Machine-learning estimates, not calculations

compound  functional  remark  ideal work of separation (W_sep) [J/m²]
W(110) (Im-3m) grown on LuRh2(100) (Fd-3m)  ML-r²SCAN+rVV10  -  4.72
VB(001) (Cmcm) grown on LaCu2(0001) (P6/mmm)  ML-r²SCAN+rVV10  -  3.86
LaNi2(111) (Fd-3m) grown on TbMg(111) (Pm-3m)  ML-r²SCAN+rVV10  -  2.68
TaB2(10-11) (P6/mmm) grown on TiGe2(001) (Fddd)  ML-r²SCAN+rVV10  -  2.77
W(100) (Im-3m) grown on OsSb2(010) (Pnnm)  ML-r²SCAN+rVV10  this method failed a lab check: work of separation  3.35
VB(010) (Cmcm) grown on InGaAs2(001) (P-4m2) [zincblende (100)]  ML-r²SCAN+rVV10  this method failed a lab check: work of separation  2.75
P4/mmm CoPt(100) on P63mc MgTe(10-10)  ML-r²SCAN+rVV10  this method failed a lab check: work of separation  1.59
Fdd2 Y3Ge5(011) on Pm-3m TaIr3(100)  ML-r²SCAN+rVV10  -  4.54
C2/m BaBiO3(111) on F-43m ScNiBi(110)  ML-r²SCAN+rVV10  -  3.01
P63/mmc Hf(10-11) on Fd-3m Ge(100)  ML-r²SCAN+rVV10  this method failed a lab check: work of separation  2.84
Pm-3m SrHg(100) on R-3m MoB2(01-12)  ML-r²SCAN+rVV10  -  2.15
C(0001) (P63/mmc) grown on CdCN2(11-20) (R-3m)  ML-r²SCAN+rVV10  this method failed a lab check: work of separation  0.39
Fe3O4(100) (Fd-3m) grown on ZnGa2O4(100) (Fd-3m)  ML-r²SCAN+rVV10  this method failed a lab check: work of separation  2.44
Hf(10-10) (P63/mmc) grown on SrO2(001) (I4/mmm)  ML-r²SCAN+rVV10  this method failed a lab check: work of separation  7.93
Ta2B(211) (I4/mcm) grown on Tm2O2S(0001) (P-3m1)  ML-r²SCAN+rVV10  this method failed a lab check: work of separation  2.56
Os(0001) (P63/mmc) grown on RuB2(001) (Pmmn)  ML-r²SCAN+rVV10  -  4.26
YB4(100) (P4/mbm) grown on ScTaO4(010) (P2/c)  ML-r²SCAN+rVV10  this method failed a lab check: work of separation  1.3
Ta2N(10-10) (P-31m) grown on Cs(110) (Im-3m)  ML-r²SCAN+rVV10  -  0.88
Nb(110) (Im-3m) grown on Ta5Si3(110) (I4/mcm)  ML-r²SCAN+rVV10  -  4.41
Mg3Sb2(0001) (P-3m1) grown on B6O(0001) (R-3m)  ML-r²SCAN+rVV10  -  1.46
Ru4Si3(001) (Pnma) grown on CoSn(10-10) (P6/mmm)  ML-r²SCAN+rVV10  -  4.16
K2Pt(111) (Fm-3m) grown on NdAlO3(10-11) (R-3c)  ML-r²SCAN+rVV10  -  0.93
Ni2In3(01-11) (P-3m1) grown on ZrB12(111) (Fm-3m)  ML-r²SCAN+rVV10  -  2.74
Fm-3m Li2Te(111) on Fm-3m Rb2PtCl6(111)  ML-r²SCAN+rVV10  -  0.38